These calculated values have been blurred a little, so none is exact

monoclinic HfO2 in P21/c, single S atom replacing O immediately neighbouring S occupying one O site
functional: approximate HSE06
remark: S_O–S_O(+6) may not be converged; the host may rearrange around S_O–S_O(+6); a level of S_O–S_O may be missing
binding energy associated with S_O(+2) + S_O(+4) → S_O–S_O(+6): 0.05 eV